Machine-learning estimates, not calculations

{"compound": "monoclinic HfO2", "space_group": "P21/c", "system": "complex of Ta replacing a Hf atom and an extra, interstitial Mn atom", "method": "ML-estimated HSE06", "remark": "shallow levels aren't counted", "transition level above valence band (+1/0) [eV]": 4}